Estimated by a model fitted to DFT

ML-estimated HSE06 gives Ca on Hf's site next to interstitial Mn in monoclinic HfO2 (P21/c) (remark: shallow levels aren't counted) an ε(+/0) − E_v of 2.54 eV.
ML-predicted HSE06 gives As migration by the interstitial mechanism in SiC (P63mc) (4H, charge -1) a migration barrier of 1.67 eV.